Surrogate-model predictions for real and hypothetical materials (not simulated directly):

ML-r2SCAN+rVV10 gives ScLa4Se5 (I4/m) an interband ε2 (1.25 eV) of 2.6.

ML-DFT (r2SCAN) gives AuCu6Zn2 (C2/m) an interband ε2 (1.25 eV) of 9.

ML-DFT (r2SCAN) gives Hf4PdAl2 (R-3m) an interband ε2 (1.25 eV) of 30.

ML-DFT (r2SCAN) predicts that BaSr4Sc13In3 (P4/mmm) has an interband ε2 (1.25 eV) of 25.

ML-DFT (r2SCAN) predicts that Ca3Al3In6Ga8Ru4 (P4/mmm) has an interband ε2 (1.25 eV) of 22.

ML-DFT (r2SCAN) predicts that Y32Al7Co7RuRh (F-43m) has an interband ε2 (1.25 eV) of 31.

ML-DFT (r2SCAN) predicts that ZnSbF6 (Fm-3m) has an interband ε2 (1.25 eV) of 0.22.

ML-DFT (r2SCAN) predicts that TiRuGe (Pnma) has an interband ε2 (1.25 eV) of 34.

ML-DFT (r2SCAN) predicts that HfIrGeAl (F-43m) has an interband ε2 (1.25 eV) of 24.

ML-DFT (r2SCAN) predicts that Zn10Ga19P3Ir12Pt8 (Pna21) has an interband ε2 (1.25 eV) of 26.

ML-DFT (r2SCAN) gives La2TiGa3 (Cm) an interband ε2 (1.25 eV) of 29.

ML-DFT (r2SCAN) gives Ru3S2 (R32) an interband ε2 (1.25 eV) of 39.

ML-DFT (r2SCAN) gives Ca2La3Ti9Ni6Pb4 (P3m1) an interband ε2 (1.25 eV) of 27.

ML-DFT (r2SCAN) gives Zr6Ti8Cr2FeBi6 (P63/mmc) an interband ε2 (1.25 eV) of 29.

ML-r2SCAN+rVV10 gives YSrPtIn (R3m) an interband ε2 (1.25 eV) of 18.

ML-DFT (r2SCAN) gives TaBi6Ru2Pt5 (P2/m) an interband ε2 (1.25 eV) of 37.

ML-DFT (r2SCAN) predicts that Ca3Ni6AlB2 (R-3m) has an interband ε2 (1.25 eV) of 25.

ML-r2SCAN+rVV10 gives MnBe6Bi4 (I4/mmm) an interband ε2 (1.25 eV) of 25.

ML-DFT (r2SCAN) gives GeSb8Te (Cm) an interband ε2 (1.25 eV) of 66.

ML-DFT (r2SCAN) gives Sr2Si2Al (C2/c) an interband ε2 (1.25 eV) of 15.

ML-DFT (r2SCAN) gives TiGaAgSn2 (R-3m) an interband ε2 (1.25 eV) of 33.

ML-DFT (r2SCAN) predicts that BaLaAgSi3 (I-4) has an interband ε2 (1.25 eV) of 15.

ML-DFT (r2SCAN) gives Li2Ce2Nb3 (Cmcm) an interband ε2 (1.25 eV) of 40.

ML-DFT (r2SCAN) predicts that Ca2Ag4Ga3Zn (P-4m2) has an interband ε2 (1.25 eV) of 21.